- Cd₃SiO₅ in No. 129, Nb incorporated on the Si sublattice (NbSi), under the most favorable growth conditions for the defect: ML-r2SCAN with HSE06 band edges (remark: further charges may be stable) formation energy with Fermi level in mid gap -0.37 eV
- Bi₂O₂Te in No. 139, Cl incorporated on the O sublattice (ClO): an ML model of the study of a defect (r2SCAN, against HSE06's band edges) (remark: further charges may be stable) defect's formation energy in mid-gap, under the growth that favours it 1.91 eV
- HfGd₂O₅ in No. 36, H in an interstitial position (Hᵢ), under the most favorable growth conditions for the defect: ML-r2SCAN with HSE06 band edges (remark: further charges may be stable) formation energy with Fermi level in mid gap 0.80 eV
- MgSeO₃ in No. 62, Br incorporated on the O sublattice (BrO), under the most favorable growth conditions for the defect: ML-r2SCAN with HSE06 band edges (remark: further charges may be stable) formation energy with Fermi level in mid gap 3.89 eV
- Al₄SrO₇ in No. 15, Li incorporated on the Sr sublattice (LiSr): an ML model of the study of a defect (r2SCAN, against HSE06's band edges, with one trapped carrier's self-interaction removed) (remark: further charges may be stable) defect's formation energy in mid-gap, under the growth that favours it 1.55 eV
- Ca3Ti2O7 in Cmc21, La on Ca's site, in the growth that favours it most: ML-r2SCAN with HSE06 band edges (remark: further charges may be stable) formation energy with Fermi level in mid gap -1.85 eV
- ZrSi₂O₆ in No. 15, Zn in an interstitial position (Znᵢ): an ML model of the study of a defect (r2SCAN, against HSE06's band edges) (remark: further charges may be stable) defect's formation energy in mid-gap, under the growth that favours it 0.52 eV
- Fe₂AgS₃ in No. 64, Co incorporated on the Ag sublattice (CoAg), under the most favorable growth conditions for the defect: ML-r2SCAN+rVV10 with HSE06 band edges (remark: further charges may be stable) formation energy with Fermi level in mid gap 0.52 eV
- Al₄YRbCTeSe₅ in No. 8, B incorporated on the C sublattice (BC): an ML model of the study of a defect (r2SCAN+rVV10, against HSE06's band edges) (remark: further charges may be stable) defect's formation energy in mid-gap, under the growth that favours it 0.74 eV
- Ba₃Te₂O₉ in No. 194, F incorporated on the O sublattice (FO), under the most favorable growth conditions for the defect: ML-r2SCAN with HSE06 band edges (remark: further charges may be stable) formation energy with Fermi level in mid gap 0.86 eV
- W₂Li₂O₇ in No. 2, Cl incorporated on the O sublattice (ClO), under the most favorable growth conditions for the defect: ML-r2SCAN with HSE06 band edges (remark: further charges may be stable) formation energy with Fermi level in mid gap 0.57 eV
- Ti₄ZrPb₅O₁₅ in No. 35, Al incorporated on the Zr sublattice (AlZr), under the most favorable growth conditions for the defect: ML-r2SCAN with HSE06 band edges (remark: further charges may be stable) formation energy with Fermi level in mid gap 0.03 eV
- B₃AsP₂ in No. 156, S in an interstitial position (Sᵢ): an ML model of the study of a defect (r2SCAN, against HSE06's band edges) (remark: further charges may be stable) defect's formation energy in mid-gap, under the growth that favours it 6.12 eV
- BaB2Se4 in Cccm, Cl on Se's site, in the growth that favours it most: ML-r2SCAN+rVV10 with HSE06 band edges (remark: further charges may be stable) formation energy with Fermi level in mid gap 1.64 eV
- SnTiCa₂Si₂O₁₀ in No. 2, F incorporated on the O sublattice (FO), under the most favorable growth conditions for the defect: ML-r2SCAN with HSE06 band edges (remark: further charges may be stable) formation energy with Fermi level in mid gap -0.12 eV
- ordered MgTe₀.₅S₁.₅ in No. 156, S vacancy (VS), under the most favorable growth conditions for the defect: ML-r2SCAN+rVV10 with HSE06 band edges (remark: further charges may be stable) formation energy with Fermi level in mid gap 1.18 eV
- HgMgSi₂As₄ in No. 82, N in an interstitial position (Nᵢ): an ML model of the study of a defect (r2SCAN, against HSE06's band edges) (remark: further charges may be stable) defect's formation energy in mid-gap, under the growth that favours it 3.41 eV
- Ba8Al9V3Bi4O36 in C2/c, Dy on V's site, in the growth that favours it most: ML-r2SCAN with HSE06 band edges (remark: further charges may be stable) formation energy with Fermi level in mid gap 2.64 eV
- BaGe₂As₂ in No. 105, B in an interstitial position (Bᵢ), under the most favorable growth conditions for the defect: ML-r2SCAN+rVV10 with HSE06 band edges (remark: further charges may be stable) formation energy with Fermi level in mid gap 3.16 eV
- α-Li₂O, Cu in an interstitial position (Cuᵢ), under the most favorable growth conditions for the defect: ML-r2SCAN with HSE06 band edges (remark: further charges may be stable) formation energy with Fermi level in mid gap 5.07 eV
- C₁₅H₁₁IO₄ in No. 2, O interstitial (Oᵢ), under the most favorable growth conditions for the defect: ML-r2SCAN with HSE06 band edges (remark: further charges may be stable) formation energy with Fermi level in mid gap 1.41 eV
- CaScF5 in C2/c, Sc on Ca's site, in the growth that favours it most: ML-r2SCAN with HSE06 band edges (remark: further charges may be stable) formation energy with Fermi level in mid gap -2.45 eV
- Pb3ZrSn2O9 in Pmm2, Sn vacancy, in the growth that favours it most: ML-r2SCAN with HSE06 band edges (remark: further charges may be stable) formation energy with Fermi level in mid gap 1.74 eV
- CaGeO3 in Pnma, interstitial Br: an ML model of the study of a defect (r2SCAN, against HSE06's band edges) (remark: further charges may be stable) defect's formation energy in mid-gap, under the growth that favours it 8.50 eV